Within an ML model of a dielectric-dependent hybrid + SOC, β-Al0.5In0.25Ga1.25O3/β-Al0.5In0.5GaO3 on β-AlIn0.5Ga0.5O3(010) (remark: this method failed a lab check) is found to have a conduction-band offset (second layer minus the first layer) of -0.3 eV.

Within an ML model of a dielectric-dependent hybrid + SOC, Sr0.5Ca0.5Zr0.25Ti0.75O3/KTa0.5Sb0.5O3 on Ba0.5Pb0.5TiO3(001) (remark: this method failed a lab check) is found to have a conduction-band offset (second layer minus the first layer) of 0.7 eV.

Within an ML model of a dielectric-dependent hybrid + SOC, Sr0.5Pb0.5SnO3/CaZrO3 on NdGaO3(001) (remark: this method failed a lab check) is found to have a conduction-band offset (second layer minus the first layer) of 1.8 eV.

Within an ML model of a dielectric-dependent hybrid + SOC, the junction between β-Al0.5In0.5GaO3 and β-(Al0.625Ga0.375)2O3 grown on β-Al1.25In0.5Ga0.25O3(−201) (remark: this method failed a lab check) is found to have a conduction-band offset (second layer minus the first layer) of 0.8 eV.

the junction between β-(Al0.375Ga0.625)2O3 and β-Al0.75In0.25GaO3 grown on β-Ga2O3(010) was studied in an ML model of a dielectric-dependent hybrid + SOC (remark: this method failed a lab check), where its conduction-band offset (second layer minus the first layer) equals -0.3 eV.

Within an ML model of a dielectric-dependent hybrid + SOC, the junction between SrTiO3 and BaZrO3 grown on CaTiO3(001) (remark: this method failed a lab check) is found to have a conduction-band offset (second layer minus the first layer) of 1.1 eV.

Within an ML model of a dielectric-dependent hybrid + SOC, the junction between SrSnO3 and SrSn0.5Ti0.5O3 grown on NdScO3(001) (remark: this method failed a lab check) is found to have a conduction-band offset (second layer minus the first layer) of 1.1 eV.

Within an ML model of a dielectric-dependent hybrid + SOC, the junction between LaAlO3 and NaTa0.5Sb0.5O3 grown on SrTiO3(001) (remark: this method failed a lab check) is found to have a conduction-band offset (second layer minus the first layer) of -0.6 eV.

the junction between β-(Al0.75Ga0.25)2O3 and β-Ga2O3 grown on β-Al0.5Ga1.5O3(−201) was studied in an ML model of a dielectric-dependent hybrid + SOC (remark: this method failed a lab check), where its conduction-band offset (second layer minus the first layer) equals -1.3 eV.

the junction between La0.5Bi0.5Al0.25Sc0.75O3 and KNbO3 grown on Ba0.5Pb0.5TiO3(001) was studied in an ML model of a dielectric-dependent hybrid + SOC (remark: this method failed a lab check), where its conduction-band offset (second layer minus the first layer) equals -1.7 eV.

the junction between PbZr0.5Ti0.5O3 and PbSnO3 grown on PbSnO3(001) was studied in an ML model of a dielectric-dependent hybrid + SOC (remark: this method failed a lab check), where its conduction-band offset (second layer minus the first layer) equals -0.4 eV.

Within an ML model of a dielectric-dependent hybrid + SOC, Ba0.5Pb0.5TiO3/BaSnO3 on KNb0.75Sb0.25O3(001) (remark: this method failed a lab check) is found to have a conduction-band offset (second layer minus the first layer) of -0.3 eV.

Within an ML model of a dielectric-dependent hybrid + SOC, K0.5Ag0.5NbO3/SrHfO3 on LaAl0.75In0.25O3(001) (remark: this method failed a lab check) is found to have a conduction-band offset (second layer minus the first layer) of 3.0 eV.

the junction between KNbO3 and BaSn0.25Ti0.75O3 grown on KTaO3(001) was studied in an ML model of a dielectric-dependent hybrid + SOC (remark: this method failed a lab check), where its conduction-band offset (second layer minus the first layer) equals 0.5 eV.

the junction between K0.5Na0.5TaO3 and CaHf0.5Sn0.5O3 grown on KTa0.25Nb0.75O3(001) was studied in an ML model of a dielectric-dependent hybrid + SOC (remark: this method failed a lab check), where its conduction-band offset (second layer minus the first layer) equals 2.4 eV.

the junction between β-(Al0.25Ga0.75)2O3 and β-(Al0.625Ga0.375)2O3 grown on β-In0.5Ga1.5O3(−201) was studied in an ML model of a dielectric-dependent hybrid + SOC (remark: this method failed a lab check), where its conduction-band offset (second layer minus the first layer) equals 0.7 eV.